ML-r²SCAN predicts that a-SiO2/(V,Yb)Ox/a-HfO2 (V:Yb = 75:25 in the interlayer) (remark: a learned potential made the glass; this method failed a lab check; the HfO2 is largely crystalline) has a threshold shift of -0.154 V.
ML-r²SCAN+rVV10 with HSE06 band edges predicts that orthorhombic Si2N2O(010)/tetragonal BaAl2Te4(100) has a valence offset (film less substrate) of -1.41 eV.